Rough figures, taken from calculations and perturbed at random

With approximate HSE06, we obtain for a complex of phosphorus replacing a silicon atom and phosphorus in place of one silicon atom in 3C-SiC a charge-neutral pair binding energy of -0.95 eV.